Surrogate-model predictions

estimated r²SCAN+rVV10 run on rhombohedral ZnPdF6(12-32)/wurtzite CuI(10-10) stack finished: W_sep = 0.78 J/m²
estimated r²SCAN+rVV10 run on Sr(001) on B-ended MoB2(0001) (rhombohedral MoB2 structure) (remark: this method has passed no lab check, and failed one on pairs that react) finished: W_sep = 2.63 J/m²
estimated r²SCAN+rVV10 run on orthorhombic YF3(101)/A-type Nd2O3(0001) stack finished: W_sep = 1.06 J/m²
estimated r²SCAN+rVV10 run on cubic NaBr(110)/orthorhombic PbBi2S4(001) stack finished: W_sep = 0.36 J/m²
estimated r²SCAN+rVV10 run on orthorhombic HfSi(210)/body-centered tetragonal In(110) stack finished: W_sep = 1.48 J/m²
estimated r²SCAN+rVV10 run on ε-TaN-type TaN(10−11)–Cu(001) interface (remark: this method has passed no lab check, and failed one on pairs that react) finished: W_sep = 2.85 J/m²
estimated r²SCAN+rVV10 run on trigonal ZrTe2(0001)/pyrite-type PdAs2(110) stack finished: W_sep = 0.43 J/m²
estimated r²SCAN+rVV10 run on cubic Cs2TeBr6(111)/chalcopyrite-type CuPN2(100) stack finished: W_sep = 0.49 J/m²
estimated r²SCAN+rVV10 run on Pnnm Pd2B(010) on Pm-3m HoTl(111) finished: W_sep = 3.06 J/m²
estimated r²SCAN+rVV10 run on P4/mbm Hf3Si2(111) on R-3m Bi(0001) finished: W_sep = 1.62 J/m²
estimated r²SCAN+rVV10 run on Pnma GeSe(100) on F-43m CdTe(110) finished: W_sep = 0.26 J/m²
estimated r²SCAN+rVV10 run on cubic CuI(110)/monoclinic PbTi3O7(100) stack finished: W_sep = 0.33 J/m²